Machine-learning estimates, not calculations

ML-estimated r2SCAN+rVV10 predicts that Pm-3m HoMg(110) on I4/mmm WSi2(001) has a W_sep of 3.4 J/m^2. ML-estimated r2SCAN+rVV10 gives Au(100) (Fm-3m)/ZrB12(110) (Fm-3m) a W_sep of 2.95 J/m^2.